ML-r2SCAN predicts that Sr2YInS5 [Cmc21] has a largest longitudinal g of 62 mV m/N. ML-r2SCAN gives hexagonal Y3AgGeS7 [P6_3] a largest longitudinal g of 198 mV m/N.